Machine-learning estimates, not calculations

Crystal; Theory; Remark; Work of separation [J/m²]
CaF2(111) (Fm-3m) covered by Ni3C(11-23) (R-3c); ML-r²SCAN+rVV10; this method failed a lab check: work of separation; 0.61
NiSi(001) (Pnma) covered by Cd(0001) (P6_3/mmc); ML-r²SCAN+rVV10; -; 1.55